Estimates, from a fitted model

Columns: ML-estimated E_g [eV]; ML-estimated Debye characteristic temperature [K]
KLaSiS4 = 3.86 241
BaRb2SiSe4 (P3221) = 3.27 161
Dy2Fe1.6Cr2.4O9 (Pbam) = 1.77 531
CaCuOF = 3.49 384
Cs2K2Sn2Hg3Te9 = 1.12 119
Cs2PbI2Br4 = 1.87 104
TiSO = 1.18 435
Zr0.776Hf0.194Se2 = 0.99 213